Learned estimates of DFT results for possibly hypothetical materials (not simulated directly)

ML-r²SCAN+rVV10 run on a-C11N27Si46Ta16 (2.686 g/cm3) (remark: a learned potential made the glass) finished: Young's modulus = 202 GPa
ML-r²SCAN+rVV10 run on a-Ga0.79Bi0.15Ti0.06O1.53 (remark: a learned potential made the glass) finished: Young's modulus = 93 GPa
ML-r²SCAN+rVV10 run on a-Ge0.72Zn0.28O1.72 (remark: a learned potential made the glass) finished: Young's modulus = 62 GPa
ML-r²SCAN+rVV10 run on a-Al0.8Sr0.2O1.4 (remark: a learned potential made the glass) finished: Young's modulus = 109 GPa
ML-r²SCAN+rVV10 run on a-Y0.74Si0.26OxNy (N/(N+O) = 0.37) (remark: a learned potential made the glass) finished: Young's modulus = 114 GPa
ML-r²SCAN+rVV10 run on a-S56Sb19Se25 (remark: a learned potential made the glass) finished: Young's modulus = 14.9 GPa
ML-r²SCAN+rVV10 run on amorphous Fe52Mg48 oxide (remark: a learned potential made the glass) finished: Young's modulus = 114 GPa
ML-r2SCAN meta-GGA run on Si21Sn60Zr19 metallic glass (remark: a learned potential made the glass; the modulus is about 15% above a fully relaxed glass's) finished: Young's modulus = 63 GPa
ML-r²SCAN+rVV10 run on amorphous Ga59In26Si15 oxide (remark: a learned potential made the glass) finished: Young's modulus = 104 GPa
ML-r2SCAN meta-GGA run on a-B42Fe6Nb7Ta45 (remark: a learned potential made the glass; the modulus is about 15% above a fully relaxed glass's) finished: Young's modulus = 260 GPa
ML-r²SCAN+rVV10 run on a-Sn0.37Si0.32In0.31O1.845 (remark: a learned potential made the glass) finished: Young's modulus = 97 GPa
ML-r²SCAN+rVV10 run on amorphous Si81P12Hf7 oxide (remark: a learned potential made the glass) finished: Young's modulus = 66 GPa
ML-r²SCAN+rVV10 run on a-Ge0.71Si0.17Zn0.12O1.88 (remark: a learned potential made the glass) finished: Young's modulus = 49.2 GPa
ML-r²SCAN+rVV10 run on a-Ge16Se48Te36 (remark: a learned potential made the glass) finished: Young's modulus = 16.0 GPa
ML-r²SCAN+rVV10 run on a-La0.84Zr0.16O1.58 (remark: a learned potential made the glass) finished: Young's modulus = 84 GPa
ML-r²SCAN+rVV10 run on a-In0.69Na0.16Sn0.15O1.415 (remark: a learned potential made the glass) finished: Young's modulus = 99 GPa